Machine-learning estimates for real and hypothetical materials (not simulated directly):

compound, symmetry, theory, remark, maximum zone-center phonon frequency (no LO-TO splitting) [cm^-1]
orthorhombic HfZrNi, Ima2, ML-DFT (r2SCAN), without LO-TO splitting, 212
SbO(PO4), C2/c, ML-DFT (r2SCAN), without LO-TO splitting, 1145
rhombohedral Zn₂MnGeO₆, R3, ML-r2SCAN+U, without LO-TO splitting, 712
orthorhombic Be₂SiO₄, Pnna, ML-DFT (r2SCAN), without LO-TO splitting, 1082
rhombohedral InAsO₃, R3̄, ML-r2SCAN+rVV10, without LO-TO splitting, 764
triclinic Y₄In₂Ni₂O₁₁, P1, ML-DFT (r2SCAN), without LO-TO splitting, 617
triclinic Ga₃ScO₆, P1̄, ML-DFT (r2SCAN), without LO-TO splitting, 762
monoclinic Sc₇Cl₁₀, C2/m, ML-r2SCAN+rVV10, without LO-TO splitting, 338
CaNb2O6, Pbcn, ML-PBEsol+U, without LO-TO splitting, 859
monoclinic Li₂CdBSeS₃, Cm, ML-DFT (r2SCAN), without LO-TO splitting, 728
orthorhombic MgMnIrO₄, Imma, ML-r2SCAN+U, without LO-TO splitting, 640
orthorhombic BaYLiTe₂Se, Cmcm, ML-r2SCAN+rVV10, without LO-TO splitting, 322
orthorhombic V₄Co₂P, Pnma, ML-DFT (r2SCAN), without LO-TO splitting, 440
monoclinic Mn₂(SO₄)₃, P2₁/c, ML-r2SCAN+U, without LO-TO splitting, 1305
rhombohedral AuAlS₂, R3̄m, ML-DFT (r2SCAN), without LO-TO splitting, 479
rhombohedral HgMo(SO₄)₂, R3̄, ML-DFT (r2SCAN), without LO-TO splitting, 1218